Estimates, from a fitted model

# ML-estimated formation enthalpy [eV/at.]
Nb3Ru2: -0.23
SrKO3: -1.9
AlBrO: -2.5
trigonal Nb0.0788Ta0.9062Se2 (P-3m1, No. 164): -0.9
Pb3YbSF13: -2.7
OsSb: 0.07
orthorhombic Tl2Te2H (Pnma, No. 62): -0.13
Nb3.97Ge0.03: -0.04
CoI3: -0.26
SnLi2Br6: -1.3
ZrLiS2: -1.8
Fe2S3 (diiron trisulfide): -0.54
Dy0.98Ho0.02AlO3: -3.8
Cu2BBr7: -0.53
cubic Zn0.1Co0.9S0.89 (Fm-3m, No. 225): -0.53
ScNbCeO6: -3.5
Nd3O4: -3.7
GdBSe3: -1.2
Y10Se14S: -2.2
N4WZn3: -0.37
CuI2: -0.23
SnTe0.98Br0.02: -0.31
Y3Sb4: -1.1
Rh2CdMn: -0.30
LaCsO2: -2.9
ReCaO3: -2.4
Nb0.51Cr2.49: 0.02
LiGeRh2: -0.67
BeCd2H4Se5: -0.42
LaAu3: -0.65
CoTlO3: -1.1
Mg24Ho5: -0.05